Neural-network predictions for possibly hypothetical materials (not first-principles results):

1. ZrMn₆Ge₆ (zirconium manganese germanide) (No. 191), (10-11) surface plane: ML-DFT-LDA surface energy 1.99 J/m²
2. Si₃N₄ (No. 174), (0001) surface plane: ML-DFT (r2SCAN) surface energy 2.71 J/m²
3. As₄O₅ (No. 137), (100) surface plane: ML-DFT (r2SCAN) surface energy 0.10 J/m²
4. Rb₂PuO₅ (rubidium plutonium oxide) (No. 123), (111) surface plane: ML-DFT (r2SCAN) surface energy 0.26 J/m²
5. LiZn₂F₅ (lithium zinc fluoride) (No. 63), (023) surface plane: ML-DFT (r2SCAN) surface energy 0.52 J/m²
6. Cu₂Mo₂O₅ (copper molybdenum oxide) (No. 51), (111) surface plane: ML-r2SCAN+rVV10 surface energy 1.31 J/m²
7. Pd-Sn compound Pd₃Sn₄ (No. 62), (101) surface plane: ML-DFT (PBEsol) surface energy 0.93 J/m²
8. Sr₂La₂CuZr₃O₁₂ (No. 1), (010) surface plane: ML-DFT (r2SCAN) surface energy 1.21 J/m²
9. Ru₃S₅F₂ (No. 148), (02-21) surface plane: ML-DFT (r2SCAN) surface energy 0.91 J/m²
10. Th-Pd-In compound ThPdIn (No. 189), (10-10) surface plane: ML-DFT (r2SCAN) surface energy 1.37 J/m²
11. Nd₂Al₃Ge₄ (neodymium aluminum germanide) (No. 64), (010) surface plane: ML-DFT (r2SCAN) surface energy 0.88 J/m²
12. RbPrTe₂ (rubidium praseodymium telluride) (No. 166), (01-15) surface plane: ML-r2SCAN+rVV10 surface energy 0.42 J/m²